Predictions of a model fitted to DFT (not calculations):

Formula; Space group; Method; Result
tin carbide; R3m; ML-DD-r²SCANH; energy by which the lowest direct gap exceeds the band gap with the DD-r2SCANH functional 0.33 eV
La10Ni16P5Pd24; P-4m2; ML-r2SCAN; interband ε2 at 0.75 eV 45